formula  space group  method  result
C14H20CoN10O8  P-1  ML-r2SCAN+rVV10  net magnetization 0.054 μB/atom
La2Rh3AsP2  Immm  ML-DFT (r2SCAN)  ρλ along the most favorable axis 22.5 ×10⁻¹⁶ Ω m²